crystal	space group	theory	low-frequency dielectric constant
orthorhombic GdLa$_{3}$Na$_{4}$O$_{8}$	P2$_{1}$2$_{1}$2, no. 18	ML-DFT-r2SCAN	20.1
orthorhombic Ag$_{3}$Er$_{2}$TlS$_{5}$	Cmcm, no. 63	ML-DFT-r2SCAN	23.1
Mg9Ti2Fe3Si12O39	P42/mnm	ML-r²SCAN and HSE06	7.8
tetragonal VCo$_{2}$TlSe$_{4}$	P$\bar{4}$2m, no. 111	ML-DFT-r2SCAN	15.6
orthorhombic Fe$_{2}$Cr$_{3}$Ta$_{3}$Sb$_{2}$O$_{20}$	Aea2, no. 41	ML-r²SCAN+U, with HSE06's ε∞	20.2
cubic GaAlDyPrO$_{6}$	Ia$\bar{3}$, no. 206	ML-DFT-HSE06	20.2
TlYO3	P63cm	ML-DFT-r2SCAN	14.9
tetragonal FeAgSe$_{2}$	I$\bar{4}$2d, no. 122	ML-r²SCAN and PBEsol+U	14.8
Eu2Gd3Au3O12	P-1	ML-r²SCAN, with HSE06's ε∞	14.5
rhombohedral NiZnS$_{2}$	R$\bar{3}$m, no. 166	ML-r²SCAN+U and HSE06	21.0
tetragonal SnCo$_{2}$Zr$_{2}$Te	I$\bar{4}$2d, no. 122	ML-HSEsol	25.4
orthorhombic ErDyCaBaS$_{5}$	Ima2, no. 46	ML-DFT-r2SCAN	15.0
Li3NbO3	C2/m	ML-DFT-r2SCAN	14.8
triclinic Ag$_{3}$VK$_{9}$Sb$_{3}$S$_{13}$	P1, no. 1	ML-r²SCAN and r²SCAN+rVV10	8.7
rhombohedral PbRb$_{4}$Br$_{6}$	R$\bar{3}$c, no. 167	ML-r²SCAN and r²SCAN+rVV10	6.9
YThTaO6	P212121	ML-DFT-HSE06	26.8
triclinic CuAg$_{2}$PO$_{4}$	P1, no. 1	ML-DFT-r2SCAN	11.0
Mg2SiO4	Pnma	ML-DFT-r2SCAN	6.9
K2AgP	Cmcm	ML-r²SCAN and r²SCAN+rVV10	10.3
monoclinic Pb$_{2}$TeO$_{4}$F$_{2}$	C2/c, no. 15	ML-DFT-r2SCAN	31.7
monoclinic Al$_{9}$Si$_{2}$O$_{19}$B	Cm, no. 8	ML-DFT-HSE06	6.6
Rb2HgSnS4	I-42m	ML-r²SCAN and r²SCAN+rVV10	9.0
Li3NbO4	C2/c	ML-r²SCANh	18.6
monoclinic Al$_{2}$PbO$_{5}$	Pm, no. 6	ML-r²SCANh	12.3
monoclinic PdNiBi$_{2}$O$_{6}$	P2$_{1}$/c, no. 14	ML-r²SCAN+U and HSE06	32.8
Sr2LiAgSb2	C2221	ML-r²SCAN and r²SCAN+rVV10	17.4
orthorhombic Cr$_{3}$Ta$_{5}$La$_{5}$P$_{6}$O$_{36}$	Pmm2, no. 25	ML-r²SCAN and HSE06	13.9
tetragonal Ba$_{4}$SiSn$_{2}$O$_{10}$	I4$_{1}$cd, no. 110	ML-r²SCANh	18.3
monoclinic Ta$_{4}$Cu$_{2}$O$_{11}$	P2$_{1}$/c, no. 14	ML-r²SCAN+D4	52.7
triclinic Mo$_{2}$BaTe$_{4}$	P$\bar{1}$, no. 2	ML-DFT-r2SCAN	18.6
monoclinic Al$_{2}$Mg$_{2}$BaN$_{4}$	Cm, no. 8	ML-r²SCANh	14.2
orthorhombic ZrZn$_{2}$F$_{8}$	I222, no. 23	ML-r²SCAN and HSE06	8.8